Estimates for ideal, clean interfaces

[surrogate r2SCAN+rVV10] P6/mmm MgB2(10-11) on P6/mmm LaGa2(10-12): work of separation = 1.79 J/m²
[surrogate r2SCAN+rVV10] cubic CoSi2(111)/cubic HoRh(100) stack: work of separation = 4.32 J/m²